Surrogate-model predictions for possibly hypothetical materials (not first-principles results).

According to ML-HSE06 with spin–orbit coupling, the Al0.3125Ga0.6875As0.625P0.375/InP1−xSbx (x = 0.4375) heterojunction on GaAs(001) (remark: this method failed a lab check) has a CBM of the second layer relative to the first layer of -0.57 eV.
According to ML-HSE06 with spin–orbit coupling, the GaSb/InxGa1−xAs (x = 0.75) heterojunction on InP(001) (remark: this method failed a lab check) has a CBM of the second layer relative to the first layer of -0.99 eV.
According to ML-HSE06 with spin–orbit coupling, AlP/In0.1875Al0.3125Ga0.5As on GaAs(001) (remark: this method failed a lab check) has a CBM of the second layer relative to the first layer of 0.47 eV.
At the ML-HSE06 with spin–orbit coupling level, the InxAl1−xP (x = 0.5625)/ZnS0.25Se0.4375Te0.3125 heterojunction on In0.5Ga0.5P(001) (remark: this method failed a lab check) shows a CBM of the second layer relative to the first layer of -0.05 eV.
According to ML-HSE06 with spin–orbit coupling, In0.75Al0.25As0.875Sb0.125/In0.375Al0.5Ga0.125As on GaAs(001) (remark: this method failed a lab check) has a CBM of the second layer relative to the first layer of 0.42 eV.
At the ML-HSE06 with spin–orbit coupling level, the In0.3125Al0.6875As0.75P0.25/GaAs heterojunction on GaP(001) (remark: this method failed a lab check) shows a CBM of the second layer relative to the first layer of 0.39 eV.
According to ML-HSE06 with spin–orbit coupling, the In0.4375Ga0.5625As0.6875P0.3125/In0.25Ga0.75As0.0625P0.9375 heterojunction on Si0.95Ge0.05(001) (remark: this method failed a lab check) has a CBM of the second layer relative to the first layer of 0.29 eV.
At the ML-HSE06 with spin–orbit coupling level, In0.1875Al0.0625Ga0.75As/Si0.0625Ge0.9375 on In0.5Al0.5As(001) (remark: this method failed a lab check) shows a CBM of the second layer relative to the first layer of 0.01 eV.
According to ML-HSE06 with spin–orbit coupling, In0.125Al0.25Ga0.625N/In0.0625Al0.6875Ga0.25N on Al0.0625Ga0.9375N(10−10) (remark: this method failed a lab check) has a CBM of the second layer relative to the first layer of 0.60 eV.
According to ML-HSE06 with spin–orbit coupling, ZnS0.875Se0.125/GaAs0.5P0.5 on AlAs(001) (remark: this method failed a lab check) has a CBM of the second layer relative to the first layer of 0.12 eV.
At the ML-HSE06 with spin–orbit coupling level, the GaxAl1−xP (x = 0.3125)/Ge1−xSnx (x = 0.125) heterojunction on In0.3125Al0.6875P(001) (remark: this method failed a lab check) shows a CBM of the second layer relative to the first layer of 0.08 eV.
According to ML-HSE06 with spin–orbit coupling, Zn0.1875Cd0.8125Se/In0.625Al0.1875Ga0.1875As on InP(001) (remark: this method failed a lab check) has a CBM of the second layer relative to the first layer of 0.10 eV.
At the ML-HSE06 with spin–orbit coupling level, the HgxZn1−xTe (x = 0.0625)/GaAs1−xSbx (x = 0.5625) heterojunction on InP(110) (remark: this method failed a lab check) shows a CBM of the second layer relative to the first layer of -0.70 eV.
At the ML-HSE06 with spin–orbit coupling level, the InxAl1−xP (x = 0.5625)/AlAs1−xSbx (x = 0.5625) heterojunction on InP(001) (remark: this method failed a lab check) shows a CBM of the second layer relative to the first layer of 0.25 eV.
According to ML-HSE06 with spin–orbit coupling, In0.25Ga0.75As0.625Sb0.375/Al0.3125Ga0.6875As0.5625P0.4375 on GaAs(001) (remark: this method failed a lab check) has a CBM of the second layer relative to the first layer of 0.31 eV.
According to ML-HSE06 with spin–orbit coupling, the CdS1−xTex (x = 0.25)/AlP1−xSbx (x = 0.75) heterojunction on InP(001) (remark: this method failed a lab check) has a CBM of the second layer relative to the first layer of 0.89 eV.
According to ML-HSE06 with spin–orbit coupling, the AlAs1−xSbx (x = 0.5)/In0.625Ga0.375As0.8125Sb0.1875 heterojunction on InP(001) (remark: this method failed a lab check) has a CBM of the second layer relative to the first layer of -0.90 eV.
According to ML-HSE06 with spin–orbit coupling, the GaAs1−xSbx (x = 0.75)/GaAs heterojunction on GaAs(110) (remark: this method failed a lab check) has a CBM of the second layer relative to the first layer of 0.03 eV.
At the ML-HSE06 with spin–orbit coupling level, the In0.125Al0.4375Ga0.4375P/GaP heterojunction on GaAs(001) (remark: this method failed a lab check) shows a CBM of the second layer relative to the first layer of 0.02 eV.
According to ML-HSE06 with spin–orbit coupling, the InAs1−xPx (x = 0.9375)/In0.5Al0.5As0.75Sb0.25 heterojunction on InP(001) (remark: this method failed a lab check) has a CBM of the second layer relative to the first layer of 0.32 eV.
At the ML-HSE06 with spin–orbit coupling level, In0.75Al0.25As/InAs0.125P0.875 on GaSb(001) (remark: this method failed a lab check) shows a CBM of the second layer relative to the first layer of 0.09 eV.
At the ML-HSE06 with spin–orbit coupling level, the Ga0.375Al0.625P0.9375Sb0.0625/AlP heterojunction on GaAs(110) (remark: this method failed a lab check) shows a CBM of the second layer relative to the first layer of -0.21 eV.
At the ML-HSE06 with spin–orbit coupling level, the CdS1−xSex (x = 0.4375)/In0.5Ga0.5As0.5Sb0.5 heterojunction on InP(001) (remark: this method failed a lab check) shows a CBM of the second layer relative to the first layer of 0.28 eV.
At the ML-HSE06 with spin–orbit coupling level, the InxGa1−xN (x = 0.375)/In0.1875Al0.5Ga0.3125N heterojunction on GaN(0001) (remark: this method failed a lab check) shows a CBM of the second layer relative to the first layer of 0.98 eV.